Estimated by a model fitted to DFT

polar orthorhombic HfO2 (space group Pca2_1, orthorhombic), vanadium interstitial paired with the Fe interstitial
functional: ML-predicted HSE06
remark: shallow levels aren't counted
transition level ε(4+/3+) measured from the VBM: 2.36 eV

4H-SiC, Hf on C's site next to interstitial Cu
functional: surrogate HSE06
binding energy of the neutral pair: 0.71 eV

m-ZrO2, Y substituting for Zr and Be occupying one Zr site side by side
functional: estimated HSE06
energy gain upon Be_Zr(+1) + Y_Zr(0) → Be_Zr–Y_Zr(+1): 1.4 eV